Learned estimates of DFT results for materials that may not exist (not calculations):

formula; space group; method; spin polarisation of current [%]
Ta2CrMnC3; #8; ML-r2SCAN meta-GGA; -10
Cr2Fe3Pd4; #12; ML-r2SCAN meta-GGA; 31
MoNi2Pt6; C2/m; ML-r2SCAN meta-GGA; 0
Cu4CdCl6F; #216; ML-r2SCAN+U; -95
Fe7Cu2; #164; ML-r2SCAN meta-GGA; 76
V2Fe15CuSb20; #63; ML-r2SCAN meta-GGA; 26
TaAl4Fe6IrAu18; #69; ML-r2SCAN meta-GGA; 31
Zr4Ni3Al16; #123; ML-r2SCAN meta-GGA; -4
Ce2Al3Ga6; Cmcm; ML-r2SCAN meta-GGA; -26
CaAc3Mn4O12; Amm2; ML-r2SCAN+U; 100
CuSc5; #38; ML-r2SCAN meta-GGA; 0
Ba2Ir2Al3; C2/m; ML-r2SCAN meta-GGA; 4
Nb2NiRu5B2; #127; ML-r2SCAN meta-GGA; 2
Ni2MnS4; #74; ML-r2SCAN meta-GGA; 74
Sc12Ni6Ge; Im-3; ML-r2SCAN meta-GGA; -2
LaNiAl4Ge2; P21/m; ML-r2SCAN meta-GGA; 17